Q: What does ML-r²SCAN+rVV10 give for the C<sub>8</sub>H<sub>8</sub>Cl<sub>2</sub>FeAs<sub>2</sub>S<sub>2</sub>(11-1) surface (C2/c) (from the bulk band edges)?
A: The ionization potential is 4.41 eV.

Q: What does ML-r2SCAN give for the Sr<sub>3</sub>Zr<sub>2</sub>O<sub>7</sub>(101) surface (I4/mmm) (from the bulk band edges)?
A: The ionization potential is 4.75 eV.

Q: What does ML-r²SCAN+U give for the CuZnF<sub>4</sub>(11-1) surface (C2/m) (from the bulk band edges)?
A: The ionization potential is 8.04 eV.

Q: What does ML-r²SCAN+rVV10 give for the CdIn<sub>3</sub>AsSe<sub>4</sub>(110) surface (C222<sub>1</sub>) (from the bulk band edges)?
A: The ionization potential is 5.76 eV.

Q: What does ML-r2SCAN give for the Cs<sub>3</sub>KRe<sub>2</sub>N<sub>6</sub>(010) surface (Cmc2<sub>1</sub>) (from the bulk band edges)?
A: The ionization potential is 2.67 eV.

Task: estimate the ML-HSE06 result for the (001) surface of LaAuO (P4/nmm) (from the bulk band edges).
Answer: ionization potential 5.26 eV

Q: What does ML-HSE06 give for the La<sub>4</sub>Y<sub>2</sub>In<sub>3</sub>N<sub>9</sub>(01-15) surface (R-3) (from the bulk band edges)?
A: The ionization potential is 3.65 eV.

Task: estimate the ML-HSE06 result for the InTaO<sub>4</sub>(110) surface (I4<sub>1</sub>md) (from the bulk band edges).
Answer: ionization potential 8.63 eV

Q: What does ML-HSE06 give for the (510) surface of CuNi5O6 (C2/m) (from the bulk band edges)?
A: The ionization potential is 5.38 eV.

Q: What does ML-HSE06 give for the AuAsSe<sub>4</sub>(111) surface (Ibca) (from the bulk band edges)?
A: The ionization potential is 5.89 eV.

Task: estimate the ML-HSE06 result for the RbAgPaTe<sub>3</sub>(001) surface (P2<sub>1</sub>/m) (from the bulk band edges).
Answer: ionization potential 4.29 eV

Task: estimate the ML-HSE06 result for the LiTbSe<sub>2</sub>(13-41) surface (R-3m) (from the bulk band edges) (remark: 4f levels left out).
Answer: ionization potential 5.57 eV